{"formula": "amorphous Te47Si15S38", "xc": "ML-r²SCAN+D3", "remark": "a learned potential made the glass", "formation energy [eV atom⁻¹]": -0.22}